1L-GaS contacted by tantalum nitride (110)
functional: ML-r2SCAN+rVV10
rigid work of separation: 2.82 J/m2